# Output of a DFT surrogate for real and hypothetical materials

formula & symmetry & functional & electron effective mass [m0] \\
\hline
GeB$_8$H$_{14}$C$_{12}$Cl & P$\bar{1}$ & ML-r²SCAN+rVV10 & 3.0 \\